Machine-learning estimates, not calculations

Compound, Functional, Remark, Work of separation [J/m²]
rhombohedral Th3N4(0001) covered by orthorhombic Cu2SnTe3(101), ML-estimated r2SCAN+rVV10, this method failed a lab check: work of separation, 0.88
β-Mo2N(001) covered by anti-ThCr2Si2-type Gd2BiO2(001), ML-estimated r2SCAN+rVV10, -, 2.67